ML estimates for real and hypothetical materials (not simulated directly):

formula & theory & remark & conduction band offset (insulator relative to the semiconductor) [eV] \\
\hline
Sm0.7Zn0.3O1.35/InP gate stack & ML-r2SCAN with hybrid band edges & a learned potential made the glass; this method failed a lab check; 4f levels left out & 1.8 \\